{"compound": "MgZrCoRb", "space_group": "P-3, no. 147", "system": "(11-22) facet", "method": "ML-r²SCAN", "workfunction [eV]": 2.4}
{"compound": "Ca(BrO₃)₂", "space_group": "Pa-3, no. 205", "system": "(111) facet, from the bulk band edges", "method": "ML-r²SCAN", "E_vac − E_VBM [eV]": 8.1}